Output of a DFT surrogate:

mercury indium telluride (HgIn₂Te₄) (space group I4̄, tetragonal) / ML-r2SCAN / electron band mass 0.105 m_e
Th₂H₂I₃Br₃ (space group C2/m, monoclinic) / ML-r2SCAN+rVV10 / electron band mass 4.3 m_e